Estimates, from a fitted model

Table. ML-estimated modulus of compression [GPa].
PdRu | 240
Na1.7H0.3IrO3 | 90
ZnLaSn4Ni6 | 110
AgAs3 | 53
Sc2Te5O13 | 47
PdN2 | 130
Ba2YSO6 | 120
kieserite-type NiH2SeO5 | 54
Re2Se2O13 | 28
Y1.6Lu0.4C3 | 130
LaSeBr | 45
CeIn5Pd | 73
Te3Si | 18
TiClS | 25
LaPO3 | 100
TlCoSe2 | 44
Zn0.92Cd0.08Cr2O4 | 210
Zn0.74Fe0.18Mg0.0736Co0.0064Al1.99O4 (Fd-3m, #227) | 210
MnGa8Ge7 | 77
La0.98Cr0.02C2 | 77
Cr2Sn2C | 110
BrCa2O3 | 63
LuNi2Si2 | 150
Al3.34Pt0.66 (Pm-3m, #221) | 110